Machine-learning estimates, not calculations

Task: estimate the surrogate r2SCAN+rVV10 result for NbSe3(001) [P21/m] on a Co2MnGa(110) [Fm-3m] substrate.
Answer: work of separation 1.66 J/m2

Task: estimate the surrogate r2SCAN+rVV10 result for Ta2C(0001) [P-3m1] on a CaTi2O4(001) [Cmcm] substrate.
Answer: work of separation 2.64 J/m2

Task: estimate the surrogate r2SCAN+rVV10 result for the La(001)–Ca-terminated CaZrO3(010) interface (remark: this method failed a lab check: a work of adhesion's change between two substrates).
Answer: work of separation 1.1 J/m2

Q: What does surrogate r2SCAN+rVV10 give for BaAg5(10-10) [P6/mmm] on a Sr3P4(110) [Fdd2] substrate (remark: this method failed a lab check: work of separation)?
A: The work of separation is 1.07 J/m2.

Q: What does surrogate r2SCAN+rVV10 give for TiW(111) [Fd-3m] [bcc (111)] on a Ta(110) [Im-3m] substrate?
A: The work of separation is 4.67 J/m2.

Task: estimate the surrogate r2SCAN+rVV10 result for TaNi2(110) [I4/mmm] on a TbHg(111) [Pm-3m] substrate.
Answer: work of separation 3.14 J/m2

Task: estimate the surrogate r2SCAN+rVV10 result for HfTe5(021) [Cmcm] on a NbP(101) [I41md] substrate.
Answer: work of separation 1.38 J/m2

Q: What does surrogate r2SCAN+rVV10 give for TiCoSb(100) [F-43m] on a LiRhO2(10-14) [R-3m] substrate?
A: The work of separation is 2.48 J/m2.

Task: estimate the surrogate r2SCAN+rVV10 result for Ta2N(11-2-1) [P-31m] on a Lu(0001) [P63/mmc] substrate.
Answer: work of separation 3.52 J/m2

Q: What does surrogate r2SCAN+rVV10 give for P-421c Pd4S(110) on Cmcm NbB(111)?
A: The work of separation is 4.72 J/m2.

Task: estimate the surrogate r2SCAN+rVV10 result for the La(001)–Ta-terminated TaB2(0001) interface (remark: this method has passed no lab check, and failed one on pairs that react).
Answer: work of separation 2.87 J/m2

Task: estimate the surrogate r2SCAN+rVV10 result for MgTe(10-10) [P63mc] on a TeO2(110) [P41212] substrate.
Answer: work of separation 0.65 J/m2

Task: estimate the surrogate r2SCAN+rVV10 result for Fd-3m YNi2(110) on P63mc AlN(11-20) (remark: this method failed a lab check: work of separation).
Answer: work of separation 2.35 J/m2

Q: What does surrogate r2SCAN+rVV10 give for NbTe2(10-1) [C2/m] on a Te(10-10) [P3121] substrate (remark: this method failed a lab check: work of separation)?
A: The work of separation is 0.24 J/m2.

Task: estimate the surrogate r2SCAN+rVV10 result for I41md TaP(101) on Pnnm FeSe2(101) (remark: this method failed a lab check: work of separation).
Answer: work of separation 1.52 J/m2

Task: estimate the surrogate r2SCAN+rVV10 result for LaRh2(110) [Fd-3m] on a NdGaO3(100) [Pnma] substrate (remark: this method failed a lab check: work of separation).
Answer: work of separation 2.23 J/m2